Approximate values from a learned model for possibly hypothetical materials

Ba3LaNb3O12 (P-1), (001) surface by ML-r2SCAN => occupied surface-state level above the bulk VBM 0.25 eV
Sb2Se6O21 (P-1), (011) surface by ML-r²SCAN+rVV10 => occupied surface-state level above the bulk VBM 0.6 eV
chromic anhydride(121) surface (Pnma, #62) by ML-r2SCAN => occupied surface-state level above the bulk VBM 0.21 eV
potassium orthomolybdate(10-11) surface (P6$_3$/mmc, #194) by ML-r2SCAN => occupied surface-state level above the bulk VBM 0.32 eV
AlSbO4 (C2221), (110) surface by ML-r2SCAN => occupied surface-state level above the bulk VBM 0.39 eV
Ag3AsS4 (Pmn21), (010) surface by ML-r2SCAN => occupied surface-state level above the bulk VBM 0.14 eV
LiAl(CN2)2 (Pbcn), (010) surface by ML-r2SCAN => occupied surface-state level above the bulk VBM 0.23 eV
FrAg2Sc(PO4)2 (P-3m1), (01-11) surface by ML-r2SCAN => occupied surface-state level above the bulk VBM 0.33 eV